# Predictions of a model fitted to DFT for materials that may not exist (not calculations)

At the ML-r²SCAN+rVV10 with HSE06 band edges level, R-3 CaPtF6(10-11) on P21/c As2Se3(010) shows a conduction offset (film less substrate) of -0.11 eV.
At the ML-r2SCAN level, the (101) surface of YNiGa3 (Pnma) shows a tensile surface stress averaged over directions of 1.13 N/m.